Estimated by a model fitted to DFT

cubic YZn(100)/rhombohedral Sb(01-15) by ML-predicted r2SCAN+rVV10 => work per unit area to separate the interface into two free surfaces 2.28 J/m²